SnSeS in P-4m2 was studied in ML-r2SCAN+rVV10 shifted to the HSE06 gap, where its birefringence Δn at 589 nm equals 0.152.

Within ML-r2SCAN shifted to the HSE06 gap, Al2AsP in P-4m2 is found to have a birefringence Δn at 589 nm of 0.0069.

Within ML-r2SCAN+U shifted to the HSE06 gap, YPO₄ in Imma, #74 is found to have a birefringence Δn at 589 nm of 0.059.

Within ML-r2SCAN shifted to the HSE06 gap, BaSrCa₂Lu₈O₁₆ in P-31m, #162 is found to have a birefringence Δn at 589 nm of 0.028.

La₃GdZn₄Bi₄O₁₆ in C2/c, #15 was studied in ML-r2SCAN+rVV10 shifted to the HSE06 gap, where its birefringence Δn at 589 nm equals 0.048.

GdCd₂B₄O₈(BO₃) in Pna2₁, #33 was studied in ML-r2SCAN shifted to the HSE06 gap, where its birefringence Δn at 589 nm equals 0.029.

Within ML-r2SCAN+rVV10 shifted to the HSE06 gap, Cs₄NaLi₃Th₄Cl₂₄ in P-31c, #163 is found to have a birefringence Δn at 589 nm of 0.0079.

HVO₃ in P4/mbm, #127 was studied in ML-r2SCAN shifted to the HSE06 gap, where its birefringence Δn at 589 nm equals 0.170.

Within ML-r2SCAN+rVV10 shifted to the HSE06 gap, C8H10FN3O5 in P21 is found to have a birefringence Δn at 589 nm of 0.239.

C₃I₁₆As₂N₂O₈ in C2/c, #15 was studied in ML-r2SCAN+rVV10 shifted to the HSE06 gap, where its birefringence Δn at 589 nm equals 0.37.

Within ML-r2SCAN shifted to the HSE06 gap, LaCu₃Se₃ in P-31m, #162 is found to have a birefringence Δn at 589 nm of 0.30.

Zn₂Sn₂SbAs₃ in C2, #5 was studied in ML-r2SCAN shifted to the HSE06 gap, where its birefringence Δn at 589 nm equals 0.33.